Properties predicted by machine learning for known or invented materials.

We ran ML-DFT-r2SCAN on a (01-12) slab of Sr2CoBr7 (P-3m1, no. 164) and found that its E_surf is 0.10 J m-2.
When Ta (110) on top of X2 oxyorthosilicate-type Y2SiO5 (001) is calculated with ML-r2SCAN+rVV10 with HSE06 band edges, the Ec − EF at the interface is 2.47 eV.
When a (110) slab of MgPdW2O8 (P4_2/mmc, no. 131) is calculated with ML-RPBE, the hydrogen adsorption energy calculated with the RPBE functional is -0.35 eV.
We ran ML-DFT-r2SCAN on Sc10Y7 (P-31m, no. 162) and found that its resistivity ρ at 300 K is 129 μΩ-cm.
We ran ML-DFT-r2SCAN on Ni2SeO3 (P21/c) (remark: without LO-TO splitting) and found that its highest Γ-point phonon frequency is 681 cm^-1.
When amorphous Hf0.6N0.4O1.8 on GaP is calculated with ML-r2SCAN with hybrid band edges (remark: a learned potential made the glass; this method failed a lab check), the electron barrier height is 0.99 eV.
We ran ML-r2SCAN on a learned potential's paths on Te migration by the vacancy mechanism in La2CuTe4 (P21) (path: the easiest) and found that its migration energy barrier is 0.66 eV.
When the interface between Si2In2O7 and Ge is calculated with ML-r2SCAN with hybrid band edges (remark: a learned potential made the glass; this method failed a lab check), the electron barrier height is 0.96 eV.
We ran ML-DFT-HSE06 on a (110) slab of pirquitasite (silver zinc tin sulfide) (I-4, no. 82) (from the bulk band edges) and found that its ionization potential (IP) is 6.63 eV.
When Sc10MnFe4Bi (Cm, no. 8) is calculated with ML-DFT-r2SCAN, the formation energy per atom is -0.10 eV per atom.
We ran ML-r2SCAN+rVV10 on melt-quenched amorphous Sb-Te-As (27 at.% Te and 8 at.% As, balance Sb) (remark: a learned potential made the glass) and found that its formation energy E_f is 0.08 eV per atom.
We ran ML-DFT-r2SCAN on amorphous Mg51Si49 oxide (remark: a learned potential made the glass) and found that its total dielectric constant (electronic + ionic) is 7.08.
When Al0.0625Ga0.9375As0.1875Sb0.8125/Al0.8125Ga0.1875Sb on InP(001) is calculated with ML-HSE06 + spin-orbit coupling (remark: this method failed a lab check), the conduction band offset Ec(second layer) − Ec(first layer) is 0.08 eV.
When a dilute Fe solute in Au (Fm-3m) is calculated with ML-DFT-r2SCAN, the solution energy relative to the elemental solute is 0.48 eV.
When the (010) surface of SrGa2Se4 (Cccm) (from the bulk band edges) is calculated with ML-r2SCAN+rVV10, the ionization potential (IP) is 4.43 eV.
When Si/Pt site exchange in diplatinum silicide (Pt2Si) (Pnma, no. 62) (charge: 0) is calculated with ML-DFT-r2SCAN, the ΔE for site exchange of a nearby atom pair is 2.81 eV.
When hafnium germanate (HfGeO4) (Pmc2_1, no. 26) is calculated with ML-PBE0, the ε(0) is 15.9.
We ran ML-DFT-r2SCAN on a (211) slab of rhodium monohydride (RhH) (Fm-3m, no. 225) and found that its work function is 5.00 eV.
We ran ML-DFT-r2SCAN on melt-quenched amorphous Hf21.4Al9.8Ba6.4O59.3N3.1 (remark: a learned potential made the glass) and found that its total dielectric constant (electronic + ionic) is 15.1.
When melt-quenched amorphous Se-Te-Ge (34 at.% Te and 27 at.% Ge, balance Se) is calculated with ML-DFT-HSE06 (remark: a learned potential made the glass), the estimated E_gap (excl. tail states) is 1.65 eV.
When Au2In2Sn (P6_3/mmc, no. 194) is calculated with ML-DFT-r2SCAN, the elastic shear modulus is 22.0 GPa.
We ran an ML model of a dielectric-dependent hybrid + spin-orbit coupling on the junction between β-Al2O3 and β-Al1.25In0.5Ga0.25O3 (substrate: β-Al1.5In0.5O3(−201)) (remark: this method failed a lab check) and found that its valence band offset Ev(first layer) − Ev(second layer) is -0.52 eV.
We ran ML-r2SCAN+rVV10 with HSE06 band edges on a fluorine dopant on a sulfur site (FS) in Cs2Ni3S4 (P6_3/mmc, no. 194) (remark: further charges may be stable) and found that its ε(+/0) − Ev is 0.86 eV.
When Na3YCl6 (P21/c) is calculated with ML-r2SCAN+rVV10, the hole eff. mass is 5.1 m0.
When InSbSe (P2_1/m, no. 11) (at 300 kelvin) is calculated with ML-r2SCAN+rVV10, the lattice thermal conductivity without isotope scattering is 3.4 W/(m·K).
We ran ML-DFT-r2SCAN on CaSi2 on InGaP2(001) and found that its specific interfacial energy is -0.52 J m-2.
When BiVTe4 (I4_1/a, no. 88) (temperature: 300) is calculated with ML-DFT-r2SCAN, the isotope-pure κph at T = 300 K, averaged over directions (BTE, r2SCAN) is 0.81 W/(m·K).
When N on Se's site in AgCuHgSiSe4 (I-4) (in the growth that favours it most) is calculated with ML-r2SCAN with HSE06 band edges (remark: further charges may be stable), the formation energy (EF = Eg/2) is 3.18 eV.
When Cd2TeSe (R3m, no. 160) is calculated with ML-HSE06+D3, the estimated E_gap is 1.07 eV.
We ran ML-DFT-r2SCAN on a (010) slab of columbite-type cadmium metavanadate and found that its ionization potential (IP) is 8.21 eV.
We ran ML-r2SCAN+rVV10 on Sr3CaTi4O12 (C2) and found that its effective mass of electrons is 0.81 m0.
When the interface between Dy2O3 and Ga2AsSb is calculated with ML-r2SCAN with hybrid band edges (remark: a learned potential made the glass; this method failed a lab check; 4f levels left out), the electron barrier height is 2.11 eV.